Learned estimates of DFT results (not simulated directly).

[an ML model of the study of adsorption in HSE06+D4 (starting from r²SCAN+rVV10's structures)] orthorhombic SmCo₂Ga(001) (space group Pmma, No. 51): ΔE_S* (HSE06+D4) = -2.29 eV
[ML-r2SCAN meta-GGA] amorphous Zr74B26 (remark: a learned potential made the glass): volumetric mass density = 6.24 g/cm³
[ML-r²SCAN+rVV10] rhombohedral yttrium orthoaluminate(101̄4) (space group R3̄c, No. 167): γ_surf = 1.76 J/m2
[ML-r²SCAN+U] monoclinic Mg₂AgIrO₆ (space group P2₁/c, No. 14): bulk modulus B = 124 GPa
[ML-r²SCAN+rVV10 with HSE06 band edges] Pd(001)/TeO₂(100) interface: electron Schottky barrier = 2.12 eV
[ML-HSE06 with spin–orbit coupling] In0.0625Al0.125Ga0.8125As0.3125Sb0.6875/In0.0625Al0.9375As on GaSb(110) (remark: this method failed a lab check): VBO (In₀.₀₆₂₅Al₀.₁₂₅Ga₀.₈₁₂₅As₀.₃₁₂₅Sb₀.₆₈₇₅ − In₀.₀₆₂₅Al₀.₉₃₇₅As) = 0.69 eV
[ML-r²SCAN+rVV10] 2L-CaBr₂O₄ (remark: this method failed a lab check): interfacial work of separation = 0.364 J/m2
[ML-r²SCAN+rVV10] In2AsP (space group I-42d), (102) surface, from the bulk band edges: E_vac − E_VBM = 5.20 eV
[ML-r2SCAN meta-GGA] Cu alloyed with As (T = 700 K): Gibbs energy of GB segregation = -0.59 eV
[ML-r²SCAN+rVV10 with HSE06 band edges] Ti(0001)/LiYF₄(112) interface: electron Schottky barrier = 3.20 eV
[ML-r²SCAN+U] tetragonal LaCeW₂O₈ (space group I4̄, No. 82): electron effective mass = 4.9 mₑ
[ML-r²SCAN+rVV10] amorphous Co73In27 oxide (remark: a learned potential made the glass): elastic modulus (E) = 109 GPa
[ML-r²SCAN+rVV10] Pm-3m ScAl3(111) on F-43m AlP(110) (remark: this method failed a lab check): separation work = 1.39 J/m2
[ML-r2SCAN meta-GGA] tetragonal In₈Tc₅Ge₁₂W₅ (space group I4, No. 79): bulk modulus B = 147 GPa
[ML-r2SCAN meta-GGA] Mg (space group Fm-3m), dilute Rh solute: solution enthalpy referenced to the pure solute element = -1.12 eV
[ML-r2SCAN meta-GGA] tetragonal Hf₂CrNi (space group P4/mmm, No. 123): shear modulus of elasticity = 54 GPa